# Properties predicted by machine learning for real and hypothetical materials

crystal & symmetry & theory & minimum plasma energy ħω_p [eV] \\
\hline
Bi3 La2 Pt4 Sb1 & P-4m2, tetragonal & ML-r2SCAN+rVV10 & 2.40 \\